Machine-learning estimates for known or invented materials (not simulated directly)

We ran ML-r²SCAN on Mg₅In₅Ge₂Au in C2/m, #12 and found that its K0 is 53 GPa. When amorphous Al₂O₃ with a crystalline Si₃Ag overlayer, with 4.5 O/nm² at the interface is calculated with ML-r²SCAN (remark: a learned potential made the glass; this method failed a lab check), the Φm,eff is 4.06 eV. When Sm2GeS5 in Pm is calculated with ML-r²SCAN, the shear modulus of elasticity is 36.3 GPa. When CaLaNdO₂ in I4mm, #107 is calculated with ML-r²SCAN, the K0 is 40.3 GPa.